Values estimated by a neural network for materials that may not exist

ML-r²SCAN run on Cs8AuTl3In8 in R-3c, rhombohedral, temperature: 300 finished: r2SCAN-BTE orientationally averaged lattice thermal conductivity at 300 K in the isotopically pure limit = 0.240 W m-1 K-1
ML-r²SCAN run on Pb2Bi2O7 in Cc, monoclinic, temperature: 300 finished: r2SCAN-BTE orientationally averaged lattice thermal conductivity at 300 K in the isotopically pure limit = 1.16 W m-1 K-1
ML-r2SCAN+rVV10 run on Rb2Ni3S4 in P63/mmc, at 300 K finished: kL (no isotope scattering) = 3.4 W m-1 K-1
ML-r2SCAN+rVV10 run on Al2GeTe in P-4m2, tetragonal finished: r2SCAN-BTE orientationally averaged lattice thermal conductivity at 300 K in the isotopically pure limit = 35 W m-1 K-1
ML-r2SCAN+rVV10 run on LiAgGa2Te4 in I-4, tetragonal, temp. 300 K finished: kL (no isotope scattering) = 2.68 W m-1 K-1
ML-r2SCAN+rVV10 run on CsTlPu2Cl8 in P2/m, at 300 K finished: kL (no isotope scattering) = 0.50 W m-1 K-1
ML-r²SCAN run on Cs2Ge2S3Se2 in P-43m, cubic, temperature: 300 finished: r2SCAN-BTE orientationally averaged lattice thermal conductivity at 300 K in the isotopically pure limit = 0.302 W m-1 K-1
ML-r²SCAN run on Sr2OS in Pmmn, orthorhombic finished: r2SCAN-BTE orientationally averaged lattice thermal conductivity at 300 K in the isotopically pure limit = 4.9 W m-1 K-1
ML-r2SCAN+rVV10 run on AgSbSe2 in R-3, rhombohedral, temperature: 300 finished: r2SCAN-BTE orientationally averaged lattice thermal conductivity at 300 K in the isotopically pure limit = 0.46 W m-1 K-1
ML-r²SCAN run on Na5SrTaP4 in Ama2, orthorhombic, temp. 300 K finished: kL (no isotope scattering) = 1.20 W m-1 K-1
ML-r2SCAN+rVV10 run on LaAcO2Te in P3m1, trigonal, temperature: 300 finished: r2SCAN-BTE orientationally averaged lattice thermal conductivity at 300 K in the isotopically pure limit = 7.5 W m-1 K-1
ML-r²SCAN run on Ba4Cr2NbS9 in P321, trigonal finished: r2SCAN-BTE orientationally averaged lattice thermal conductivity at 300 K in the isotopically pure limit = 1.73 W m-1 K-1